Learned estimates of DFT results for known or invented materials.

We ran ML-DFT (r2SCAN) on MgBe7Zn8S16 (Pmn21) and found that its maximum e_33 over all directions is 0.08 C/m². We ran ML-r2SCAN+rVV10 and r2SCAN on monoclinic HgBe₂Te₃ (Cc, no. 9) and found that its maximum e_33 over all directions is 0.13 C/m².